Predictions of a model fitted to DFT for materials that may not exist

formula & symmetry & case & functional & remark & result \\
\hline
Cs$_{2}$Np$_{2}$Te$_{3}$Au$_{2}$S$_{3}$ & P$\bar{1}$ & - & ML-r²SCAN+rVV10 & - & B 27 GPa \\
Cu8AlGe & P21 & - & ML-r²SCAN & - & reflectance at 650 nm 74.1 % \\
BaMoO$_{4}$ & I4$_{1}$/a & vanadium-for-molybdenum substitution, in the growth regime where the defect forms most readily & ML-r²SCAN with HSE06 band edges & further charges may be stable & formation energy in the +1 charge state with the Fermi level at the valence band maximum 0.50 eV \\
Cs$_{2}$NaLuBi$_{2}$ & Ibam & - & ML-r²SCAN+rVV10 & - & hydrostatic pressure coefficient of the energy gap 38 meV/GPa \\
BaFeAg3 & Pm-3m & - & ML-r²SCAN & - & density of states at the Fermi energy 0.440 per eV per atom \\
CrSb3O6 & Cmc21 & - & ML-HSE & - & ρ 5.34 g cm⁻³ \\
YTiMo$_{2}$P$_{2}$ & P$\bar{6}$2m & - & ML-r²SCAN+rVV10 & - & total density of states (TDOS) at E$_{F}$ 0.471 per eV per atom \\
Cs$_{9}$K$_{2}$La$_{3}$TaI$_{22}$ & P2$_{1}$/c & - & ML-r²SCAN+rVV10 shifted to the HSE06 gap & - & Δn (long-wavelength limit) 0.0158 \\